Estimates, from a fitted model

For each compound: ML-estimated Debye temperature [kelvin]; ML-estimated modulus of elasticity [gigapascals]; ML-estimated highest zone-center phonon frequency [wavenumbers]; ML-estimated formation enthalpy [eV atom⁻¹]
RuGa4, 340 156 302 -0.31
CoTl2Se4, 150 32.3 267 -0.31
Zr0.4Hf0.6Se0.9, 320 175 224 -1.37
NbHg2B2, 290 162 764 -0.27
BiMnSe, 150 43.0 185 -0.43
HoHg0.8Au0.2 (Pm-3m), 190 88 127 -0.65
SiPtS (P213), 390 226 488 -0.80
B4Rh4Ge, 460 276 716 -0.41
Ba5Al4Bi5, 170 47.5 304 -0.68
Tm3Co29B10P4, 460 245 626 -0.45
PdOCl, 220 45.1 660 -0.41
Tm0.94Tb0.06Pt3, 270 225 204 -0.97
YAgAs2 (P4/nmm), 280 107 207 -0.82
Sr2CrCuO6, 370 102 823 -2.25
P4Pd4Sr3, 270 108 331 -0.99
Ru0.68V0.32, 420 283 261 -0.13